ML estimates for known or invented materials (not calculations).

With ML-r2SCAN+rVV10, we obtain for a film of Cu2ZnGeTe4(001) on orthorhombic BiVO4(001) (remark: this method failed a lab check) a work of separation (WoS) of 0.51 J m-2.